Surrogate-model predictions

ML-estimated r2SCAN+rVV10 predicts that a zirconium(0001) coating on MgB-terminated magnesium diboride (10−14) (aluminium diboride type) (remark: this method has passed no lab check, and failed one on pairs that react) has an ideal work of separation (W_sep) of 3.7 J m-2.